Surrogate-model predictions

surrogate r2SCAN+rVV10 predicts that hexagonal Hf5Ge3(10-10) with an orthorhombic ScGe2(021) overlayer has a work per unit area to separate the interface into two free surfaces of 3.26 J m-2.
surrogate r2SCAN+rVV10 gives Pm-3m FeCo(110) on Pm-3m TlBr(110) (remark: this method failed a lab check: work of separation) a work per unit area to separate the interface into two free surfaces of 1.07 J m-2.
surrogate r2SCAN+rVV10 predicts that cubic Ac(100) with a tetragonal VNi3(001) overlayer has a work per unit area to separate the interface into two free surfaces of 2.87 J m-2.
surrogate r2SCAN+rVV10 predicts that orthorhombic Ni2Si(001) with a monoclinic NbSb2(20-1) overlayer has a work per unit area to separate the interface into two free surfaces of 2.36 J m-2.
surrogate r2SCAN+rVV10 predicts that P42/mnm TiO2(101) on P-1 HfZrO4(101) [baddeleyite (-101)] has a work per unit area to separate the interface into two free surfaces of 1.94 J m-2.
surrogate r2SCAN+rVV10 gives Co-terminated CoSi(111) with a Ta(110) overlayer (remark: this method has passed no lab check, and failed one on pairs that react) a reversible work per unit area to separate the interface into two free surfaces of 4.51 J m-2.
surrogate r2SCAN+rVV10 gives hexagonal LaSeF(10-14) with an orthorhombic V3B4(001) overlayer (remark: this method failed a lab check: work of separation) a work per unit area to separate the interface into two free surfaces of 1.64 J m-2.
surrogate r2SCAN+rVV10 predicts that cubic ZnCr2O4(100) with a cubic Ir(100) overlayer (remark: this method failed a lab check: work of separation) has a work per unit area to separate the interface into two free surfaces of 2.52 J m-2.
surrogate r2SCAN+rVV10 predicts that orthorhombic Mg2PN3(100) with a tetragonal InBi(001) overlayer (remark: this method failed a lab check: work of separation) has a work per unit area to separate the interface into two free surfaces of 0.48 J m-2.
surrogate r2SCAN+rVV10 gives C2/c Pd5B2(100) on P4/mmm TiAl(101) a work per unit area to separate the interface into two free surfaces of 3.98 J m-2.
surrogate r2SCAN+rVV10 predicts that trigonal AgScSe2(10-10) with a trigonal Ti2O(0001) overlayer (remark: this method failed a lab check: work of separation) has a work per unit area to separate the interface into two free surfaces of 2.74 J m-2.
surrogate r2SCAN+rVV10 predicts that hexagonal Y5Ge3(0001) with a cubic Ni(111) overlayer has a work per unit area to separate the interface into two free surfaces of 3.01 J m-2.
surrogate r2SCAN+rVV10 gives orthorhombic MoGe2(001) with a hexagonal PdTe(10-11) overlayer a work per unit area to separate the interface into two free surfaces of 2.17 J m-2.
surrogate r2SCAN+rVV10 predicts that cubic Li(111) with a cubic DyH2(111) overlayer has a work per unit area to separate the interface into two free surfaces of 1.02 J m-2.
surrogate r2SCAN+rVV10 gives P63/m Ti3Se4(11-20) on Pnma Ni2Si(101) a work per unit area to separate the interface into two free surfaces of 1.59 J m-2.
surrogate r2SCAN+rVV10 gives tetragonal Ti5Si4(100) with a hexagonal NiSb(0001) overlayer a work per unit area to separate the interface into two free surfaces of 3.84 J m-2.